crystal  symmetry  functional  remark  result
GeO  Fm-3m  ML-r²SCAN  -  estimated band gap 0.3 eV
tantalum(110)/1L-Bi2Te3 junction  -  ML-r2SCAN+rVV10  -  unrelaxed work of adhesion 3.8 J m-2
Fe3Hf electrode on alumina  -  ML-r²SCAN  a learned potential made the glass; this method failed a lab check  WF_eff 3.9 eV
amorphous silicon yttrium oxide (Y/(Si+Y) = 0.02)  -  ML-r²SCAN  a learned potential made the glass  form. energy -2.9 eV atom⁻¹
AlGaAs (68.75% Al)/silicon heterostructure on a (001) Si0.25Ge0.75 substrate  -  ML-HSE06 + SOC  this method failed a lab check  conduction band offset ΔE_c (positive if lower in Al0.6875Ga0.3125As) -0.8 eV
zirconium diarsenide  Pnma, No. 62  ML-r²SCAN  -  estimated band gap 0.0 eV
Ti2VGa  Ama2  ML-r²SCAN  -  plasma energy 2.0 eV
Sr6BeSn2Ge4O18  P1  ML-r²SCAN  -  E_f -2.5 eV atom⁻¹
a-Bi–Ge–Te–Se–S (33 at.% Bi, 5 at.% Ge, 46 at.% Te, 7 at.% Se and 9 at.% S)  -  ML-r2SCAN+D3  a learned potential made the glass  form. energy -0.2 eV atom⁻¹
Ru3Ge4As3(211) slab  Im-3m, No. 229  ML-RPBE  -  hydrogen adsorption energy calculated with the RPBE functional -0.1 eV
bilayer GaI3  -  ML-r2SCAN+rVV10  this method failed a lab check  energy per unit area required to separate the layers 0.17 J m-2
IrO2 on GaP(110)  -  ML-r²SCAN  -  interface energy per unit area -2.6 J m-2
Cu2B3N3I2  P321  ML-r²SCAN  -  ε_∞ (r2SCAN) 5.0
monoclinic zirconium triselenide (001) on a tetragonal barium titanate (110) substrate  -  ML-r2SCAN+rVV10 with HSE06 band edges  -  valence band offset ΔE_v (positive if lower in BaTiO3) 1.0 eV
Co–B–C metallic glass (71 at.% Co, 23 at.% B and 6 at.% C)  -  ML-r²SCAN  a learned potential made the glass  energy of formation from the elements 0.1 eV atom⁻¹
MgSSe (37.5% Se)/InAsP (68.75% P) heterostructure on a (001) InP substrate  -  ML-HSE06 + SOC  this method failed a lab check  valence band offset ΔE_v (positive if lower in InAs0.3125P0.6875) -1.7 eV